Estimates for ideal, clean interfaces

We ran ML-predicted r2SCAN+rVV10 on Pm-3m TbMg(110) on F-43m BAs(110) (remark: this method failed a lab check: work of separation) and found that its ideal work of separation (W_sep) is 2.34 J/m2.
When Fm-3m YP(100) on Fm-3m Rh2P(100) is calculated with ML-predicted r2SCAN+rVV10, the ideal work of separation (W_sep) is 3.74 J/m2.
When Pnma CoB(001) on Pnma Cs₂S(100) is calculated with ML-predicted r2SCAN+rVV10 (remark: this method failed a lab check: work of separation), the ideal work of separation (W_sep) is 0.69 J/m2.
When Pm3̄m ZrRu(100) on I4/mmm Cs₂HgO₂(001) is calculated with ML-predicted r2SCAN+rVV10 (remark: this method failed a lab check: work of separation), the ideal work of separation (W_sep) is 0.82 J/m2.
When Fm-3m Cu(110) on Fd-3m HfMo2(110) is calculated with ML-predicted r2SCAN+rVV10, the ideal work of separation (W_sep) is 3.85 J/m2.
When Im-3m W(111) on I4/mmm Bi2O2Te(101) is calculated with ML-predicted r2SCAN+rVV10 (remark: this method failed a lab check: work of separation), the ideal work of separation (W_sep) is 2.41 J/m2.
We ran ML-predicted r2SCAN+rVV10 on Fdd2 PdF₄(100) on Fm3̄m SrCl₂(111) and found that its ideal work of separation (W_sep) is 0.99 J/m2.
When Pm-3m MgAu(100) on P-3m1 La2O2S(01-11) is calculated with ML-predicted r2SCAN+rVV10 (remark: this method failed a lab check: work of separation), the ideal work of separation (W_sep) is 0.95 J/m2.
We ran ML-predicted r2SCAN+rVV10 on Fm-3m LaN(100) on I-42d CuInS2(101) and found that its ideal work of separation (W_sep) is 1.02 J/m2.
We ran ML-predicted r2SCAN+rVV10 on Im3̄m Mo(110) on Pm3̄m YZn(110) and found that its ideal work of separation (W_sep) is 3.49 J/m2.
When Ibam V₆Si₅(011) on I4/mcm Ta₂Si(211) is calculated with ML-predicted r2SCAN+rVV10, the ideal work of separation (W_sep) is 4.05 J/m2.
When P6₃/mmc Ti₂InN(0001) on Pnnm CaBr₂(110) is calculated with ML-predicted r2SCAN+rVV10 (remark: this method failed a lab check: work of separation), the ideal work of separation (W_sep) is 0.87 J/m2.
When P4/mmm FePt(101) on Pnma MoGe₂(100) is calculated with ML-predicted r2SCAN+rVV10, the ideal work of separation (W_sep) is 2.9 J/m2.
We ran ML-predicted r2SCAN+rVV10 on P6₃/mmc CuS(0001) on F4̄3m ZnS(111)A (remark: this method failed a lab check: work of separation) and found that its ideal work of separation (W_sep) is 0.98 J/m2.
We ran ML-predicted r2SCAN+rVV10 on P-3m1 Nd2O3(0001) on P-3m1 MgBe2N2(0001) and found that its ideal work of separation (W_sep) is 0.89 J/m2.
When Pm3̄m ScRh₃(110) on P6₃mc MoN(101̄0) is calculated with ML-predicted r2SCAN+rVV10, the ideal work of separation (W_sep) is 3.74 J/m2.
When P6₃/mmc Er(0001) on I4̄2d AgAlTe₂(101) is calculated with ML-predicted r2SCAN+rVV10 (remark: this method failed a lab check: work of separation), the ideal work of separation (W_sep) is 2 J/m2.
When Fd3̄m HfMo₂(111) on C2/m Ga₄GeO₈(201̄) is calculated with ML-predicted r2SCAN+rVV10 (remark: this method failed a lab check: work of separation), the ideal work of separation (W_sep) is 1.56 J/m2.
We ran ML-predicted r2SCAN+rVV10 on Fddd TiGe₂(111) on P3̄m1 La₂O₂S(011̄1) (remark: this method failed a lab check: work of separation) and found that its ideal work of separation (W_sep) is 0.61 J/m2.
We ran ML-predicted r2SCAN+rVV10 on P3̄m1 Sc₂C(011̄1) on Pbam Ru₅Si₃(010) and found that its ideal work of separation (W_sep) is 3.59 J/m2.
We ran ML-predicted r2SCAN+rVV10 on Pnnm PtGe2(110) on Fm-3m Rb2Te(110) (remark: this method failed a lab check: work of separation) and found that its ideal work of separation (W_sep) is 0.68 J/m2.
When R3̄m B₁₃C₂(011̄2) on P3̄m1 Pr₂O₂S(011̄1) is calculated with ML-predicted r2SCAN+rVV10 (remark: this method failed a lab check: work of separation), the ideal work of separation (W_sep) is 1.74 J/m2.
When Fm3̄m Na₂S(111) on Pnma BaCu₂S₂(001) is calculated with ML-predicted r2SCAN+rVV10, the ideal work of separation (W_sep) is 0.61 J/m2.
We ran ML-predicted r2SCAN+rVV10 on Fm3̄m CoSi₂(111) on I4/mmm K₂HgO₂(001) (remark: this method failed a lab check: work of separation) and found that its ideal work of separation (W_sep) is 0.63 J/m2.